{"formula": "MnGeO4", "sg": "P2/c", "xc": "ML-DFT-HSE06", "predicted bandgap [eV]": 2.9}
{"formula": "Mo2SnSi3(001) slab", "sg": "P4mm", "xc": "ML-DFT-r2SCAN", "surface energy σ [J m-2]": 1.3}
{"formula": "InGa2Se3", "sg": "C2/m", "case": "neutral Se-site vacancy, Se-rich growth conditions", "xc": "ML-r²SCAN+rVV10", "ΔEf [eV]": 2.5}
{"formula": "amorphous Zr0.61La0.39O1.805", "xc": "ML-DFT-r2SCAN", "remark": "a learned potential made the glass", "zero-frequency dielectric constant": 25}